Estimated by a model fitted to DFT

With ML-r²SCAN+rVV10, we obtain for Fd-3m LiGa(100) on Pm-3m TiTc(100) a separation work of 3.73 J/m^2. Calculations on the orthorhombic KAuO2(010)/cubic AlAs(110) interface with ML-r²SCAN+rVV10 yield a separation work of 0.36 J/m^2. With ML-r²SCAN+rVV10, we obtain for the cubic FeCo(110)/trigonal Nd2O3(01-11) interface (remark: this method failed a lab check: work of separation) a separation work of 1.59 J/m^2. With ML-r²SCAN+rVV10, we obtain for the tetragonal NbPd3(001)/cubic Cu3Au(111) interface a separation work of 3.68 J/m^2. With ML-r²SCAN+rVV10, we obtain for P4/mbm Nb3B2(110) on F-43m BP(110) (remark: this method failed a lab check: work of separation) a separation work of 4.19 J/m^2. With ML-r²SCAN+rVV10, we obtain for the orthorhombic YSi(010)/orthorhombic V6Si5(011) interface a separation work of 2.53 J/m^2. With ML-r²SCAN+rVV10, we obtain for the tetragonal CuAlTe2(110)/cubic BaSnO3(100) interface a separation work of 1.43 J/m^2. Calculations on the cubic TiC(100)/rhombohedral RbDyS2(10-14) interface with ML-r²SCAN+rVV10 (remark: this method failed a lab check: work of separation) yield a separation work of 0.69 J/m^2. With ML-r²SCAN+rVV10, we obtain for the cubic YP(100)/hexagonal CdS(10-10) interface (remark: this method failed a lab check: work of separation) a separation work of 0.79 J/m^2. Calculations on Ir(001) bonded to RuB2(210) (ruthenium diboride structure) with ML-r²SCAN+rVV10 (remark: this method has passed no lab check, and failed one on pairs that react) yield an ideal work of separation (W_sep) of 4.6 J/m^2. Calculations on AgMg(110) on TiC(110) (rock salt structure) with ML-r²SCAN+rVV10 (remark: this method has passed no lab check, and failed one on pairs that react) yield an ideal work of separation (W_sep) of 2.69 J/m^2. With ML-r²SCAN+rVV10, we obtain for the trigonal Ta2C(0001)/tetragonal Ga2Te5(100) interface (remark: this method failed a lab check: work of separation) a separation work of 2.62 J/m^2. With ML-r²SCAN+rVV10, we obtain for Fm-3m Pb(100) on Pca21 CoAsS(010) (remark: this method failed a lab check: work of separation) a separation work of 0.77 J/m^2. Calculations on Cmc21 MoP2(010) on I4/mmm TiAl3(112) with ML-r²SCAN+rVV10 yield a separation work of 2.27 J/m^2. Calculations on the orthorhombic SrRuO3(100)/cubic YPt2(110) interface with ML-r²SCAN+rVV10 yield a separation work of 3.59 J/m^2. Calculations on CoAl(110) bonded to Ta2Si(101) (CuAl2 structure) with ML-r²SCAN+rVV10 (remark: this method has passed no lab check, and failed one on pairs that react) yield an ideal work of separation (W_sep) of 3.87 J/m^2.